Estimated by a model fitted to DFT

Calculations on the (Oᵢ–N_O) defect complex in alpha-quartz SiO₂ with estimated HSE06 (remark: shallow levels aren't counted) yield a (2+/+) charge transition level above the VBM of 0.43 eV.

With ML-estimated HSE06, we obtain for the (Hᵢ–Feᵢ) defect complex in 2H-WS₂ (remark: shallow levels aren't counted) a (+/0) charge transition level above the VBM of 1.06 eV.

With ML-predicted HSE06, we obtain for the (Y_Al–W_Al) defect complex in wurtzite AlN (remark: shallow levels aren't counted) a (-/2-) charge transition level above the VBM of 5.35 eV.

Calculations on the (Coᵢ–Nb_Ti) defect complex in rutile TiO₂ (space group P4₂/mnm) with ML-predicted HSE06 (remark: shallow levels aren't counted) yield a (+/0) charge transition level above the VBM of 3.09 eV.

Calculations on the (Clᵢ–S_O) defect complex in β-Ga₂O₃ with ML-predicted HSE06 (remark: shallow levels aren't counted) yield a (5+/3+) charge transition level above the VBM of 0.86 eV.

Calculations on the (V_Sn–As_Sn) defect complex in rutile SnO₂ (space group P4₂/mnm) with ML-estimated HSE06 (remark: shallow levels aren't counted) yield a (+/0) charge transition level above the VBM of 1.45 eV.

With ML-predicted HSE06, we obtain for the (Te_F–Mo_Ca) defect complex in cubic CaF₂ (space group Fm3̄m) (remark: shallow levels aren't counted) a (+/0) charge transition level above the VBM of 5.06 eV.

With surrogate HSE06, we obtain for the (V_Si–La_Hf) defect complex in zircon-type HfSiO₄ (remark: shallow levels aren't counted) a (0/-) charge transition level above the VBM of 1.2 eV.

With ML-predicted HSE06, we obtain for C on Al's site next to Si on O's site in α-Al2O3 (space group R-3c) (remark: shallow levels aren't counted) a (3-/4-) charge transition level above the VBM of 7.45 eV.

Calculations on the (Ti_Ce–Mo_Ce) defect complex in cubic CeO₂ with ML-predicted HSE06 (remark: shallow levels aren't counted) yield a (0/-) charge transition level above the VBM of 3.16 eV.

Calculations on the (Beᵢ–W_Hf) defect complex in orthorhombic HfO₂ (space group Pca2₁) with surrogate HSE06 (remark: shallow levels aren't counted) yield a (3-/4-) charge transition level above the VBM of 5.3 eV.

With ML-HSE06, we obtain for the (Sb_Si–Be_Zr) defect complex in zircon-type ZrSiO₄ (remark: shallow levels aren't counted) a (+/0) charge transition level above the VBM of 0.9 eV.